Estimates, from a fitted model

# ML-estimated elastic constant C11 [GPa]
TiMnIr = 290
CeAl2Fe2 = 146
Ni0.5Cr0.5 (Fm-3m) = 285
MoTaB = 514
Co3.77Mn0.23 = 245
TiSe0.8S1.2 = 127
Rb3CdI5 = 20.0
F = 6.3
Al0.8Fe5.47Co0.85W0.88 = 263
CrCoCu = 239
Co5Ge3 = 278
Er2Ti2S7 = 134
CrCoIr = 400
Rb3NaCr2O8 = 56
Nd6S11 = 129
Fe0.93Ta0.07 = 226